Task: estimate the ML-r2SCAN result for the (11-2) facet of monoclinic LiCd2InS4 (lithium cadmium indium sulfide) in No. 8.
Answer: surface energy σ 0.48 J/m^2

Q: What does ML-HSE06 + SOC give for the MgSSe (Se fraction 0.125)/SiGe (Ge fraction 0.90625) heterojunction, strained to Si0.1875Ge0.8125 (001) (remark: this method failed a lab check)?
A: The band offset CBM(Si0.09375Ge0.90625) − CBM(MgS0.875Se0.125) is -0.38 eV.